Crystal, Space group, System, Method, Remark, Result
RhI3, C2/m, Li_i, "an ML model of the study of a defect (r²SCAN+rVV10, against HSE06's band edges)", further charges may be stable, "defect's formation energy in mid-gap, under the growth that favours it 0.7 eV"
Ag2CaSiTe4, I-4, "Ca on Si's site, in the growth that favours it most", ML-r²SCAN with HSE06 band edges, further charges may be stable, formation energy with Fermi level in mid gap 1.6 eV
Li3IAl2Se6, C2, "Se vacancy, in the growth that favours it most", ML-r²SCAN with HSE06 band edges, further charges may be stable, formation energy with Fermi level in mid gap 0.8 eV
Fr2Te3, Pnma, "F on Te's site, in the growth that favours it most", ML-r²SCAN+rVV10 with HSE06 band edges, further charges may be stable, formation energy with Fermi level in mid gap 1.2 eV
Ba2CdSe3, P-3m1, "Cd_Ba, growth conditions most conducive to defect formation", ML-r²SCAN+rVV10 with HSE06 band edges, further charges may be stable, formation energy with Fermi level in mid gap 0.5 eV
RbGe3As3, Pnma, "O_As, growth conditions most conducive to defect formation", ML-r²SCAN+rVV10 with HSE06 band edges, further charges may be stable, formation energy with Fermi level in mid gap 1.8 eV
SiO2, I-42d, "N_O, growth conditions most conducive to defect formation", ML-r²SCAN with HSE06 band edges, further charges may be stable, formation energy with Fermi level in mid gap 2.6 eV
Zn2ZrGeN4, P21/c, V_N, "an ML model of the study of a defect (r²SCAN, against HSE06's band edges)", further charges may be stable, "defect's formation energy in mid-gap, under the growth that favours it 1.4 eV"
SiSe2, Ibam, "N_Se, growth conditions most conducive to defect formation", ML-r²SCAN+rVV10 with HSE06 band edges, further charges may be stable, formation energy with Fermi level in mid gap 2.3 eV
Ca2In2O5, Ima2, "Mg_In, growth conditions most conducive to defect formation", ML-r²SCAN with HSE06 band edges, further charges may be stable, formation energy with Fermi level in mid gap 0.3 eV
LaSiBO5 stillwellite, P31, "Eu_La, growth conditions most conducive to defect formation", ML-r²SCAN with HSE06 band edges, further charges may be stable, formation energy with Fermi level in mid gap 0.0 eV
InGa3N4, Cm, Ni_Ga, "an ML model of the study of a defect (r²SCAN, against HSE06's band edges, with one trapped carrier's self-interaction removed)", further charges may be stable, "defect's formation energy in mid-gap, under the growth that favours it 2.8 eV"
Ag2In2Se3S, C2, H_i, "an ML model of the study of a defect (r²SCAN+rVV10, against HSE06's band edges)", further charges may be stable, "defect's formation energy in mid-gap, under the growth that favours it 1.1 eV"
Ba6Sr4V6O25, P1, "O_i, growth conditions most conducive to defect formation", ML-r²SCAN with HSE06 band edges, further charges may be stable, formation energy with Fermi level in mid gap 1.5 eV
Dy3ErSb3AsO16, I41/amd, "S_O, growth conditions most conducive to defect formation", ML-r²SCAN with HSE06 band edges, further charges may be stable, formation energy with Fermi level in mid gap 4.2 eV
Na3LiHf2S6, C2/m, Mn_Hf, "an ML model of the study of a defect (r²SCAN, against HSE06's band edges, with one trapped carrier's self-interaction removed)", further charges may be stable, "defect's formation energy in mid-gap, under the growth that favours it 0.2 eV"